Estimates from a network trained on simulations for possibly hypothetical materials (not first-principles results)

## a-Hf0.85Mg0.15O1.85
ML-r²SCAN with HSE06's shift results
remark: a learned potential made the glass; this method failed a lab check
predicted Tauc gap: 5.5 eV

## amorphous titanium aluminum oxynitride (Ti0.67Al0.33O0.956N0.586)
ML-r²SCAN with HSE06's shift results
remark: a learned potential made the glass; this method failed a lab check
predicted Tauc gap: 3.2 eV